SiO2/HfO2 (amorphous, oxide dipole layer with Al/Sn = 75/25)
functional: ML-r²SCAN
remark: a learned potential made the glass; this method failed a lab check; the HfO2 is largely crystalline
shift in threshold voltage: 0.088 V

SiO2/HfO2 (amorphous, oxide dipole layer with Tc/Ca = 75/25)
functional: ML-r²SCAN
remark: a learned potential made the glass; this method failed a lab check; the HfO2 is largely crystalline
shift in threshold voltage: -0.432 V

SiO2/HfO2 (amorphous, oxide dipole layer with Tb/Eu = 75/25)
functional: ML-r²SCAN
remark: a learned potential made the glass; this method failed a lab check; the HfO2 is largely crystalline
shift in threshold voltage: -0.424 V

amorphous SiO2/HfO2 with an oxide layer of 50% Te and 50% Ti
functional: ML-r²SCAN
remark: a learned potential made the glass; this method failed a lab check; the HfO2 is largely crystalline
shift in threshold voltage: -0.604 V

amorphous SiO2/HfO2 with an oxide layer of 75% Ac and 25% Na
functional: ML-r²SCAN
remark: a learned potential made the glass; this method failed a lab check; the HfO2 is largely crystalline
shift in threshold voltage: -0.920 V

amorphous SiO2/HfO2 with an oxide layer of 75% Ac and 25% Sr
functional: ML-r²SCAN
remark: a learned potential made the glass; this method failed a lab check; the HfO2 is largely crystalline
shift in threshold voltage: -0.756 V

amorphous SiO2/HfO2 with an oxide layer of 50% Gd and 50% La, at 10.9×10¹⁴ cations/cm²
functional: ML-r²SCAN
remark: a learned potential made the glass; this method failed a lab check; the HfO2 is largely crystalline
shift in threshold voltage: -0.561 V

amorphous SiO2/HfO2 gate stack with 3.6×10¹⁴ cations/cm² in its TiO_x dipole layer
functional: ML-r²SCAN
remark: a learned potential made the glass; this method failed a lab check; the HfO2 is largely crystalline
shift in threshold voltage: -0.090 V

amorphous SiO2/HfO2 with an oxide layer of 75% B and 25% Tm
functional: ML-r²SCAN
remark: a learned potential made the glass; this method failed a lab check; the HfO2 is largely crystalline
shift in threshold voltage: -0.189 V

SiO2/HfO2 (amorphous, oxide dipole layer with Ba/Gd = 50/50)
functional: ML-r²SCAN
remark: a learned potential made the glass; this method failed a lab check; the HfO2 is largely crystalline
shift in threshold voltage: -0.970 V

SiO2/HfO2 (amorphous, oxide dipole layer with Pm/Eu = 75/25)
functional: ML-r²SCAN
remark: a learned potential made the glass; this method failed a lab check; the HfO2 is largely crystalline
shift in threshold voltage: -0.519 V

SiO2/HfO2 (amorphous, oxide dipole layer with Ga/Ce = 75/25)
functional: ML-r²SCAN
remark: a learned potential made the glass; this method failed a lab check; the HfO2 is largely crystalline
shift in threshold voltage: -0.109 V

amorphous SiO2/HfO2 with an oxide layer of 75% Ce and 25% V
functional: ML-r²SCAN
remark: a learned potential made the glass; this method failed a lab check; the HfO2 is largely crystalline
shift in threshold voltage: -0.469 V

amorphous SiO2/HfO2 with a dipole layer of Sn oxide
functional: ML-r²SCAN
remark: a learned potential made the glass; this method failed a lab check; the HfO2 is largely crystalline
shift in threshold voltage: -0.016 V

SiO2/HfO2 (amorphous, oxide dipole layer with Be/In = 50/50)
functional: ML-r²SCAN
remark: a learned potential made the glass; this method failed a lab check; the HfO2 is largely crystalline
shift in threshold voltage: -0.038 V

SiO2/HfO2 (amorphous, oxide dipole layer with Tl/Ra = 50/50)
functional: ML-r²SCAN
remark: a learned potential made the glass; this method failed a lab check; the HfO2 is largely crystalline
shift in threshold voltage: -1.300 V